All values below are estimates from a machine-learned model of what the named method would give, not calculations or measurements. Some random noise has been added.

What does ML-estimated r²SCAN give for the relaxed separation work (lower of the values for leaving the impurity on the film or on the substrate) of the Ni(001)/polar orthorhombic hafnia-type ZrO₂(100) stack with 3/4 ML of hydrogen between the layers (remark: not checked against measurements)? 0.6 J/m2.
Based on ML-estimated r2SCAN+rVV10, the film-substrate work of separation (including relaxation, with the impurity remaining on the surface where it is more stable) for Sb(0001) on W₂C(111) with 7.5 atoms/nm² of carbon where the two meet (remark: this method has passed no lab check, and failed one on pairs that react) is estimated at 0.67 J/m2.
The table lists the ML-estimated r²SCAN work of adhesion (energy per area to part the interface into relaxed surfaces, leaving the impurity where the energy is lower) for an overlayer of Al(111) on LiF(001) with nitrogen at 4.6 atoms per nm² at the buried interface (remark: not checked against measurements) as 0.41 J/m2.
For the Mg(0001)/MoB₂(101̄4) stack with manganese at an areal density of 2.6 nm^-2 between the layers (remark: not checked against measurements), we find the ML-estimated r²SCAN relaxed separation work to be 2.5 J/m2.
Note on LaScO₃(010) coated with Ti(0001), with an amount of carbon equivalent to 1/2 ML at the boundary (remark: this method failed a lab check: a work of adhesion's change between two substrates): work of separation (relaxed, with the impurity staying on whichever surface gives the lower energy) with ML-estimated r2SCAN+rVV10 is 2.7 J/m2.
The table lists the ML-estimated r2SCAN+rVV10 work of adhesion (energy per area to part the interface into relaxed surfaces, leaving the impurity where the energy is lower) for K(110) in contact with TiSi(001) across an interface containing an amount of hydrogen equivalent to 1.29 ML (remark: this method has passed no lab check, and failed one on pairs that react) as about 1.07 J/m2.
Density functional theory with ML-estimated r²SCAN puts the relaxed film-substrate work of separation for an overlayer of Cu(001) on corundum-type Al₂O₃(0001) with a sheet density of 6.0e14 fluorine atoms per cm² at the buried interface (remark: not checked against measurements) at 0.72 J/m2.
Entry for Mg(0001)/B-ended MgB₂(0001) with zirconium at 0.43 monolayer coverage between film and substrate (remark: this method has passed no lab check, and failed one on pairs that react): ML-estimated r2SCAN+rVV10 relaxed work of separation (cost per unit area of detaching the film, with the impurity on the more favourable face) = 2.4 J/m2.
The ML-estimated r²SCAN number for the relaxed work of separation (cost per unit area of detaching the film, with the impurity on the more favourable face) of NiAl(110) on MoSi₂(001) with sulfur at a coverage of 0.20 ML where the two meet (remark: not checked against measurements) is 0.95 J/m2.
The ML-estimated r²SCAN number for the relaxed adhesion energy (work per area to split the interface, minimized over which surface keeps the impurity) of a film of CuAu(101) on MoB(112) with fluorine at a dose of 1.3e15 cm^-2 at the interface (remark: not checked against measurements) is 0.2 J/m2.
Question: For the interface between NiAl(110) and Ta₂C(011̄1) containing 0.79 ML of carbon (remark: this method has passed no lab check, and failed one on pairs that react), what is the interfacial work of separation in ML-estimated r2SCAN+rVV10? Answer: 2.83 J/m2.
If ML-estimated r2SCAN+rVV10 is used for Pd(111) on ZnWO₄(010) with 5.1e14 chlorine atoms per square centimetre where the two meet (remark: this method failed a lab check: a work of adhesion's change between two substrates), the resulting work of separation after relaxation is about 0.4 J/m2.
Checked the ML-estimated r²SCAN relaxed work of separation for a film of Ag(111) on baddeleyite-type HfO₂(001) with 6.3 boron atoms per square nanometre at the interface (remark: not checked against measurements) and got 0.5 J/m2.
For reference, the ML-estimated r2SCAN+rVV10 relaxed separation work for BiOCl(001) coated with Pt(001), with 2.6e14 fluorine atoms per square centimetre at the boundary (remark: this method failed a lab check: a work of adhesion's change between two substrates) is 0.53 J/m2.
The relaxed separation work (lower of the values for leaving the impurity on the film or on the substrate) that ML-estimated r2SCAN+rVV10 assigns to the interface between Be(0001) and KBr(110) containing sulfur at an areal density of 5.5 nm^-2 (remark: this method failed a lab check: a work of adhesion's change between two substrates) is about 0.2 J/m2.
